Rough figures, taken from calculations and perturbed at random

With approximate HSE06, we obtain for phosphorus replacing a silicon atom paired with interstitial oxygen in α-quartz SiO2 a binding energy when E_F lies at the valence band's top of -1.08 eV.

Calculations on the nearest-neighbour configuration of the Mn-on-Ga substitution and F at a site normally held by N in wurtzite GaN with approximate HSE06 yield a binding energy (positive if they attract) (F_N(+2) + Mn_Ga(0) → F_N–Mn_Ga(+2)) of 0.46 eV.

With approximate HSE06, we obtain for Mg at a Hf site next to substitutional Mg on the Hf sublattice in polar orthorhombic HfO2 (remark: the host may rearrange around Mg_Hf–Mg_Hf(0); the host may rearrange around Mg_Hf(0)) a binding energy (positive if they attract) (between neutral defects) of 1.45 eV.

Calculations on the N_O-H_i complex in hafnon, HfSiO4 with approximate HSE06 (remark: N_O–H_i(-2) is lower with its parts further apart) yield a binding energy of the pair in charge state -2 of -0.56 eV.

With approximate HSE06, we obtain for the Li_Al-Sc_Al complex in wurtzite AlN a pair binding energy (Li_Al(-2) + Sc_Al(0) → Li_Al–Sc_Al(-2)) of 0.4 eV.

Calculations on the first-neighbour pair formed by a vacancy on the La sublattice and F at a site normally held by O in rhombohedral LaAlO3 [R-3c] with approximate HSE06 yield a +1/0 level below the conduction band minimum of 3.88 eV.

Calculations on C on Al's site next to interstitial H in α-Al2O3 with approximate HSE06 (remark: C_Al–H_i(-2) has rearranged away from the named sites) yield a ε(0/-2) referenced to the valence band edge of 5.84 eV.

With approximate HSE06, we obtain for a complex of sulfur replacing a germanium atom and sulfur replacing a germanium atom in diamond-cubic Ge [Fd-3m] a binding energy (positive if they attract) (Fermi level at the valence band's top) of 1.33 eV.

Calculations on vacancy-mediated silicon diffusion in GaSb [F-43m] (zinc-blende, on Ga's site, paired with a vacancy of Ga, charge -2) with approximate HSE06 yield a rate-limiting migration barrier (in all three dimensions) of 2.26 eV.

Calculations on Al on Ge's site next to P on Ge's site in α-quartz GeO2 [P3121] with approximate HSE06 yield a binding energy (positive if they attract) (between neutral defects) of 5.15 eV.

Calculations on interstitial Ti diffusion in ZnTe [F-43m] (zinc-blende, charge +1, unpaired electrons: 3) with approximate HSE06 yield a rate-limiting migration barrier (in all three dimensions) of 1.86 eV.

With approximate HSE06, we obtain for one Si atom in place of a host Ga atom adjacent to the H_i defect in cubic GaAs a transition level above valence band (+2/0) of -0.23 eV.

Calculations on interstitially diffusing Cu [+2] in TiO2 [P42/mnm] (rutile, unpaired electrons: 1) with approximate r2SCAN yield a migration energy (along [0 0 1]) of 0.12 eV.

Calculations on Y occupying one Zr site directly beside a vacancy left by a missing O atom in Hf0.5Zr0.5O2 in hafnia's polar orthorhombic form, with Hf and Zr in alternate (001) planes with approximate HSE06 yield a binding energy (positive if they attract) (Y_Zr(-1) + v_O(0) → Y_Zr–v_O(-1)) of 0.11 eV.

With approximate HSE06, we obtain for the In-on-Cd substitution in the first coordination shell of the Te monovacancy in zinc-blende CdTe a binding energy for E_F pinned at the valence band's top of -1.39 eV.

Calculations on Zr hopping via vacancies in Al [Fm-3m] (fcc, on Al's site, paired with a vacancy of Al) with approximate r2SCAN yield a migration barrier (in all three dimensions) of 1.09 eV.

With approximate r2SCAN, we obtain for Si migration by the vacancy mechanism in Pt [Fm-3m] (fcc, on Pt's site, paired with a vacancy of Pt) (remark: The final single points moved r2SCAN's barrier by -0.10 eV, so it depends on the k-points, or on which electronic state a run finds) a migration barrier (in all three dimensions) of 0.2 eV.

Calculations on the first-neighbour pair formed by substitutional Al on the La site and Si substituting for La in hexagonal La2O3 [P-3m1] with approximate HSE06 yield a binding energy when E_F lies at mid-gap of -0.05 eV.

Calculations on the N_O-Sn_In pair in crystalline InGaZnO4, with Ga and Zn ordered in rows with approximate HSE06 yield a E_B (neutral) of 1.67 eV.

With approximate HSE06, we obtain for scandium on the cerium site next to a missing oxygen atom in cubic CeO2 a depth of the +2/+1 level below the CBM of 2.85 eV.

Calculations on B on C's site next to P on Si's site in 3C-SiC with approximate HSE06 yield an equilibrium binding energy at mid-gap of 1.28 eV.

With approximate HSE06, we obtain for F on S's site next to W on Mo's site in bulk 2H-MoS2 a binding energy, neutral complex from neutral partners of -0.09 eV.

Calculations on the Al_Si-Al_Si pair in Si2N2O [Cmc21] with approximate HSE06 yield a binding energy of the +1 complex of 0.1 eV.

Calculations on the Cd_In substitutional defect and the Si_In substitutional defect on neighbouring sites in zinc-blende InP with approximate HSE06 yield a binding energy (positive if they attract) (Fermi level at the conduction band's bottom) of -0.03 eV.